| Crystal | Symmetry | Theory | Remark | Highest optical phonon frequency at Γ [cm^-1] |
|---|---|---|---|---|
| LiAl4O8H3 | P21/m, No. 11 | ML-r²SCAN | without LO-TO splitting | 3065 |
| bismuth indium selenide Bi2In4Se9 | P21/m, No. 11 | ML-r2SCAN+rVV10 | without LO-TO splitting | 232 |
| Th3ZrW4N13Cl | C2/m | ML-r2SCAN+rVV10 | without LO-TO splitting | 1028 |
| Ca2BaGe3O9 | P-1, No. 2 | ML-PBEsol+U | without LO-TO splitting | 846 |
| Pt8Bi7Al3Ta2Ho7 | Pc, No. 7 | ML-r²SCAN | without LO-TO splitting | 287 |
| SiGe2 | Pa-3, No. 205 | ML-r²SCAN | without LO-TO splitting | 380 |
| CuTeCl5 | P-1, No. 2 | ML-r2SCAN+U | without LO-TO splitting | 338 |
| sodium magnesium zinc phosphide Na2MgZnP2 | P-6m2, No. 187 | ML-r²SCAN | without LO-TO splitting | 353 |
| PoAs2S4 | Pnma | ML-r²SCAN | without LO-TO splitting | 383 |
| Al2Te2Se | Imm2, No. 44 | ML-r2SCAN+rVV10 | without LO-TO splitting | 393 |
| CuHg3O4 | P-4 | ML-r2SCAN+U | without LO-TO splitting | 604 |
| Sn3VCs3Ge3O16 | C2, No. 5 | ML-r²SCAN | without LO-TO splitting | 883 |
| thallium zirconium niobium oxide TlZrNbO6 | P42nm, No. 102 | ML-r2SCAN+U | without LO-TO splitting | 788 |
| beryllium nitride Be3N | P6322, No. 182 | ML-r²SCAN | without LO-TO splitting | 987 |
| Cr3SrB3C2 | Pnn2, No. 34 | ML-r²SCAN | without LO-TO splitting | 1056 |
| molybdenum indium phosphide MoIn26P27 | F-43m, No. 216 | ML-r2SCAN+rVV10 | without LO-TO splitting | 362 |
| Ta2VPd8 | P4/mmm | ML-r²SCAN | without LO-TO splitting | 232 |
| Ge4O5 | Cmcm | ML-r2SCAN+U | without LO-TO splitting | 717 |
| SiF4 | F-43m | ML-r²SCAN | without LO-TO splitting | 951 |
| Tl2CePuSe4 | P2/m | ML-r²SCAN | without LO-TO splitting | 167 |
| ordered Ga0.75Al0.25Se | P63mc, No. 186 | ML-r2SCAN+rVV10 | without LO-TO splitting | 414 |
| Sb7Ag3 | P63mc, No. 186 | ML-r²SCAN | without LO-TO splitting | 170 |
| potassium hafnium fluoride K2HfF6 | Fm-3m, No. 225 | ML-r²SCAN | without LO-TO splitting | 589 |
| SrAlO4B | Pnma, No. 62 | ML-r²SCAN | without LO-TO splitting | 1419 |